Properties predicted by machine learning for real and hypothetical materials.

[ML-DFT (r2SCAN)] CuMg in P4/mmm: cohesive energy = 2.90 eV atom⁻¹
[ML-DFT (r2SCAN)] SnZr2O6 in Cc, no. 9: cohesive energy = 6.64 eV atom⁻¹
[ML-DFT (r2SCAN)] Sc3Ca5 in I4/mcm, no. 140: cohesive energy = 2.67 eV atom⁻¹
[ML-DFT (r2SCAN)] GaCu2Si in F-43m, no. 216: cohesive energy = 3.73 eV atom⁻¹
[ML-DFT (r2SCAN)] Y4Ba4K8Se11SI3Cl in Pm, no. 6: cohesive energy = 4.13 eV atom⁻¹
[ML-DFT (r2SCAN)] Ru3NiCa2B4 in P-1, no. 2: cohesive energy = 5.71 eV atom⁻¹
[ML-DFT (r2SCAN)] In4Be3Sc2N8 in Cmc2_1, no. 36: cohesive energy = 4.72 eV atom⁻¹
[ML-DFT (r2SCAN)] Mn8Ru3Hf in Cm, no. 8: cohesive energy = 4.35 eV atom⁻¹
[ML-DFT (r2SCAN)] ZnTi4 in I4/m, no. 87: cohesive energy = 4.07 eV atom⁻¹
[ML-DFT (r2SCAN)] Bi5PtMg4 in P4/mmm, no. 123: cohesive energy = 2.58 eV atom⁻¹
[ML-r2SCAN+rVV10] Y2BaSe3 in P-3m1, no. 164: cohesive energy = 5.34 eV atom⁻¹
[ML-r2SCAN+rVV10] AgCs2Sb in Cmcm, no. 63: cohesive energy = 2.37 eV atom⁻¹
[ML-DFT (r2SCAN)] BiAlAs2 in Pna21: cohesive energy = 3.12 eV atom⁻¹
[ML-r2SCAN+rVV10] BiIn5Te in P6_3/mmc, no. 194: cohesive energy = 2.64 eV atom⁻¹
[ML-DFT (r2SCAN)] Al18W2Mg3 in Fd-3m, no. 227: cohesive energy = 3.84 eV atom⁻¹
[ML-DFT (r2SCAN)] MgZnK2F6 in P2_1/c, no. 14: cohesive energy = 4.23 eV atom⁻¹